| formula | symmetry | functional | remark | result |
|---|---|---|---|---|
| (100)-oriented Bi2Mo3S13Ti surface | No. 15 | ML-r2SCAN+rVV10 | - | γ_surf 0.19 J/m² |
| FP4S24Sc3Si2Zr3 | No. 1 | ML-r²SCAN | - | incompressibility 14.7 GPa |
| (11-1)-oriented C34Os9Sc27 surface | No. 8 | ML-r2SCAN+rVV10 | - | γ_surf 2.04 J/m² |
| germanium(001)–Zr3Si2 interface | - | ML-r2SCAN with HSE06 band edges | this method failed a lab check | φBn 0.47 eV |